Within ML-DFT-r2SCAN, the (001) facet of Cr5B12 (C2/m) is found to have a surface formation energy of 2.28 J/m².

Within ML-DFT-r2SCAN, the (010) facet of Ga3Ir2Sr (Cmcm) is found to have a surface formation energy of 1.11 J/m².

The (001) facet of PtZnGe (Pnma) was studied in ML-DFT-r2SCAN, where its surface formation energy equals 0.95 J/m².

Within ML-r2SCAN+rVV10, the (100) surface of Na2HgAsI6 (Fm-3m) is found to have a surface formation energy of 0.15 J/m².

The (201) facet of Re3Ti2TaGe3 (C2/m) was studied in ML-DFT-r2SCAN, where its surface formation energy equals 2.14 J/m².

The (010) surface of Fe9Ru2B9 (Cmcm) was studied in ML-DFT-r2SCAN, where its surface formation energy equals 2.31 J/m².

The (310) facet of RaCu2Sr2 (Immm) was studied in ML-DFT-r2SCAN, where its surface formation energy equals 0.43 J/m².

Within ML-DFT-r2SCAN, the (312) facet of Al3Pd2Ti (P4/mmm) is found to have a surface formation energy of 1.74 J/m².